| Formula | Symmetry | Functional | Pugh's ratio B/G |
|---|---|---|---|
| La2Ir4PtAs3 | P-4m2 | ML-r2SCAN | 2.86 |
| C₁₀H₁₆MnN₆ZnO₂ | #15 | ML-r²SCAN+rVV10 | 2.60 |
| Ta2Ga6Ag3Ru6Pt3 | P4/nmm | ML-r2SCAN | 2.44 |
| La₂Ga₂Te₃Se₃ | #82 | ML-r2SCAN | 2.03 |
| YN (yttrium nitride) | #26 | ML-r2SCAN | 2.35 |
| SrMn₂Co₁₂Sn₁₅Rh | #6 | ML-r2SCAN | 1.83 |
| Zn₄Rh₂PdAs (zinc rhodium palladium arsenide) | #166 | ML-r2SCAN | 4.71 |
| KPd₄Se₂F₄ | #111 | ML-r2SCAN | 3.70 |
| Y-Zn-Ni compound Y₂ZnNi₂ | #71 | ML-r2SCAN | 2.86 |
| Hf4WMn | I422 | ML-r2SCAN | 2.74 |
| Sn-Al compound Sn₇Al₃ | #71 | ML-r2SCAN | 4.57 |
| C₈H₈N₆NiS₂ | #14 | ML-r2SCAN | 2.04 |
| Co₂AlSi₃ (cobalt aluminum silicide) | #224 | ML-r2SCAN | 2.45 |
| Ta-Pr-Rh compound Ta₆Pr₅Rh | #72 | ML-r2SCAN | 2.75 |
| Sc-Au-In compound ScAu₄In | #82 | ML-r2SCAN | 3.70 |
| C₁₂H₂₄Cl₂CuMn₂Ti₄O₈ | #2 | ML-r²SCAN+rVV10 | 1.93 |
| MgInSnS4 | Imma | ML-r2SCAN | 2.87 |
| Mn₂VSi₂ (manganese vanadium silicide) | #127 | ML-r2SCAN | 1.43 |
| Hf2SnC | R3m | ML-r2SCAN | 1.50 |
| Zr-Cr-Mn compound ZrCrMn | #74 | ML-r2SCAN | 1.28 |
| Ni₄Ga₂CN | #164 | ML-r2SCAN | 2.58 |
| Fe₄CoPtB₂ (iron cobalt platinum boride) | #84 | ML-r2SCAN | 2.41 |
| Sc-Ru-Ir compound Sc₂Ru₃Ir | #194 | ML-r2SCAN | 3.16 |
| Mg6CoGa5 | Immm | ML-r2SCAN | 2.22 |